Gd3GaO6(110)/ZrOS(100) interface / ML-r2SCAN+rVV10 with HSE06 band edges (remark: 4f levels left out) / Ev(Gd3GaO6) - Ev(ZrOS) -1.39 eV